ML estimates for real and hypothetical materials (not first-principles results):

With ML-HSE, we obtain for NaCr₇Cu₇Se₇O₄₃ [Pnn2] a predicted minimum direct band gap of 2.07 eV.
Calculations on C₁₃H₁₁Cl₂Br₂Sb [P2₁/m] with ML-HSE yield a predicted minimum direct band gap of 3.26 eV.
Calculations on actinium(III) oxide [Ia3̄] with ML-GGA-PBEsol yield a predicted minimum direct band gap of 2.76 eV.
With ML-HSE, we obtain for YCaHfVO₆ [P1] a predicted minimum direct band gap of 2.93 eV.
Calculations on NaCTeO₃F₃ [R3̄] with ML-HSE yield a predicted minimum direct band gap of 5.77 eV.
With ML-r2SCAN+rVV10, we obtain for Na₂TlMn₂Cl₇ [P1] a predicted minimum direct band gap of 3.87 eV.
With ML-HSE, we obtain for Rb₂SiW₃Se₆S₃ [P2₁/m] a predicted minimum direct band gap of 1.96 eV.
Calculations on RbCs₂In₃F₁₂ [R3̄m] with ML-r²SCAN yield a predicted minimum direct band gap of 5.40 eV.
Calculations on CsCe₂Gd₂Tl₃Se₈ [P3̄m1] with ML-r2SCAN+rVV10 yield a predicted minimum direct band gap of 0.76 eV.
Calculations on PrAlBr₆ [R3̄] with ML-HSE (remark: 4f levels left out) yield a predicted minimum direct band gap of 4.58 eV.
Calculations on MgCu₇Ag₉Mo₁₀O₄₈ [P1] with ML-r2SCAN+U yield a predicted minimum direct band gap of 0.41 eV.
With ML-HSE, we obtain for K2S [Fm-3m] a predicted minimum direct band gap of 3.45 eV.
With ML-HSE, we obtain for Na₄SrHg₃F₁₂ [Im3̄] a predicted minimum direct band gap of 4.19 eV.
With ML-HSE, we obtain for Ag2HgGeTe2S2 [Fmm2] a predicted minimum direct band gap of 0.46 eV.
Calculations on AlVHSe₆ [Pm] with ML-HSE yield a predicted minimum direct band gap of 1.20 eV.
With ML-HSE, we obtain for B5H28C15N5O13 [P-1] a predicted minimum direct band gap of 4.48 eV.
With ML-HSE, we obtain for Cu₂MgRh₄S₈ [R3̄m] a predicted minimum direct band gap of 1.40 eV.
With ML-HSE, we obtain for B₂SbCO₂F₉ [P1̄] a predicted minimum direct band gap of 7.12 eV.
With ML-r2SCAN+rVV10, we obtain for C9H25AsOPbSi2 [P-1] a predicted minimum direct band gap of 3.60 eV.
Calculations on C₂₄H₁₄F₁₂N₄O₈Pt₂ [P2₁/c] with ML-HSE yield a predicted minimum direct band gap of 2.94 eV.
Calculations on TiAg₄Bi₃Sb₉Se₂₂ [P31m] with ML-HSE yield a predicted minimum direct band gap of 0.94 eV.
With ML-HSE, we obtain for Mg₃WP₄ [Pca2₁] a predicted minimum direct band gap of 1.39 eV.
With ML-r2SCAN+rVV10, we obtain for La₆ZrCl₁₀ [P1] a predicted minimum direct band gap of 0.53 eV.
Calculations on Ca₂C₇O₁₆ [P4̄b2] with ML-GW (G0W0 from r2SCAN) yield a predicted minimum direct band gap of 9.04 eV.
With ML-r2SCAN+rVV10, we obtain for K₁₀Rb₂Ag₅Sb₆As [R3̄m] a predicted minimum direct band gap of 1.38 eV.
Calculations on CaAl₂VCl₃O₅ [P1̄] with ML-r2SCAN+rVV10 yield a predicted minimum direct band gap of 2.49 eV.
Calculations on Fr2SnTeS2 [C2/m] with ML-HSE yield a predicted minimum direct band gap of 2.63 eV.
With ML-r²SCAN, we obtain for Pd₃SnO₈ [P2₁/m] a predicted minimum direct band gap of 1.05 eV.
With ML-HSE, we obtain for KLaS₄ [P4/nbm] a predicted minimum direct band gap of 2.75 eV.
With ML-HSE, we obtain for Zn₃Bi₂S₆ [I4̄] a predicted minimum direct band gap of 2.35 eV.
Calculations on Mg₂Cu₂CoFeO₇ [Ima2] with ML-r2SCAN+U yield a predicted minimum direct band gap of 1.14 eV.
Calculations on K₂UIn₂O₆ [C2/m] with ML-r2SCAN+rVV10 yield a predicted minimum direct band gap of 0.77 eV.